These calculated values have been blurred a little, so none is exact.

The approximate r²SCAN+rVV10 with HSE06 band edges value of the hole barrier from the bottom layer into the top layer for ZrS$_{3}$/InSe bilayer (remark: this method failed a lab check: barrier for holes) is about 0.28 eV.
Within the approximate r²SCAN+rVV10 with HSE06 band edges approximation, the hole barrier from the bottom layer into the top layer for MoTe2 on GeH (remark: this method failed a lab check: barrier for holes) takes the value about 0.19 eV.
Evaluating the hole barrier from the bottom layer into the top layer for MoSi$_{2}$N$_{4}$/WTeSe bilayer (remark: this method failed a lab check: barrier for holes) with approximate r²SCAN+rVV10 with HSE06 band edges gives about 0.59 eV.
For the hole barrier from the bottom layer into the top layer of MoSSe/WTe$_{2}$ bilayer (remark: this method failed a lab check: barrier for holes), approximate r²SCAN+rVV10 with HSE06 band edges yields about 1.2 eV.
The hole barrier from the bottom layer into the top layer that approximate r²SCAN+rVV10 with HSE06 band edges assigns to PtSSe/WSi$_{2}$N$_{4}$ bilayer (remark: this method failed a lab check: barrier for holes) is about -0.15 eV.
Applied to BiOCl/Bi$_{2}$Te$_{2}$Se bilayer (remark: this method failed a lab check: barrier for holes), approximate r²SCAN+rVV10 with HSE06 band edges gives the hole barrier from the bottom layer into the top layer as 2.43 eV.
For LaOBr/SnS$_{2}$ bilayer (remark: this method failed a lab check: barrier for holes), we find the approximate r²SCAN+rVV10 with HSE06 band edges hole barrier from the bottom layer into the top layer to be about 0.4 eV.
For SnS2 on ZrSSe (remark: this method failed a lab check: barrier for holes), the hole barrier from the bottom layer into the top layer at the approximate r²SCAN+rVV10 with HSE06 band edges level of theory is 1.1 eV.
What does approximate r²SCAN+rVV10 with HSE06 band edges give for the hole barrier from the bottom layer into the top layer of SnSe2 on HfSe3 (remark: this method failed a lab check: barrier for holes)? 0.95 eV.
Note that the approximate r²SCAN+rVV10 with HSE06 band edges hole barrier from the bottom layer into the top layer for PtSSe on Mo0.25W0.75Te2 (remark: this method failed a lab check: barrier for holes) is about 1.69 eV.
Method: approximate r²SCAN+rVV10 with HSE06 band edges; property: hole barrier from the bottom layer into the top layer; structure: LaOCl on MoTe2 (remark: this method failed a lab check: barrier for holes); value: about 3.69 eV.
If you need the hole barrier from the bottom layer into the top layer for BN on Bi2Te3 (remark: this method failed a lab check: barrier for holes), approximate r²SCAN+rVV10 with HSE06 band edges gives about 1.4 eV.
Result for GeH/MgPSe$_{3}$ bilayer (remark: this method failed a lab check: barrier for holes), approximate r²SCAN+rVV10 with HSE06 band edges level, hole barrier from the bottom layer into the top layer: -1.46 eV.
For a system consisting of HgI$_{2}$/Sb$_{2}$Te$_{2}$Se bilayer (remark: this method failed a lab check: barrier for holes), the approximate r²SCAN+rVV10 with HSE06 band edges hole barrier from the bottom layer into the top layer is about 1.06 eV.
